Values estimated by a neural network for known or invented materials (not simulated directly).

V$_{12}$AlSn$_2$Sb (Pmmm) / ML-r2SCAN meta-GGA / intraband plasma frequency 1.78 eV
Zr$_3$As$_4$ (I$\bar{4}$3d) / ML-r2SCAN meta-GGA / intraband plasma frequency 1.51 eV